Surrogate-model predictions for real and hypothetical materials (not simulated directly).

With ML-r²SCAN, we obtain for a-Ge0.75Y0.25O1.875 (remark: a learned potential made the glass) a formation energy of -2.46 eV/atom.
With ML-r²SCAN, we obtain for a-Y0.58Al0.15Sc0.14Si0.13O1.565 (remark: a learned potential made the glass) a formation energy of -3.47 eV/atom.
Calculations on amorphous SiLaO<sub>x</sub> (Si:La = 93:7) with ML-r²SCAN (remark: a learned potential made the glass) yield a formation energy of -2.98 eV/atom.
Calculations on a-Sc0.55Mg0.38Si0.07O1.345 with ML-r²SCAN (remark: a learned potential made the glass) yield a formation energy of -3.26 eV/atom.
With ML-r²SCAN, we obtain for a-SiTiOxNy (Si:Ti = 95:5, O:N = 80:20) (remark: a learned potential made the glass) a formation energy of -2.47 eV/atom.
Calculations on a-Ti0.48Ta0.33Si0.13Y0.06O2.135 with ML-r²SCAN (remark: a learned potential made the glass) yield a formation energy of -2.90 eV/atom.
Calculations on a-SiAlSrOxNy (Si:Al:Sr = 47:42:11, O:N = 94:6) with ML-r²SCAN (remark: a learned potential made the glass) yield a formation energy of -2.93 eV/atom.
Calculations on a-Si0.66Al0.28Ta0.06O1.89 with ML-r²SCAN (remark: a learned potential made the glass) yield a formation energy of -2.95 eV/atom.
With ML-r²SCAN+D3, we obtain for a-Ga0.14Si0.18Te0.68 (remark: a learned potential made the glass) a formation energy of -0.06 eV/atom.
With ML-r²SCAN+D3, we obtain for a-As0.17S0.83 (remark: a learned potential made the glass) a formation energy of 0.02 eV/atom.
Calculations on a-As0.1Se0.78S0.12 with ML-r²SCAN+D3 (remark: a learned potential made the glass) yield a formation energy of 0.06 eV/atom.
With ML-r²SCAN, we obtain for amorphous Sb55Y24La21 oxide (remark: a learned potential made the glass) a formation energy of -2.58 eV/atom.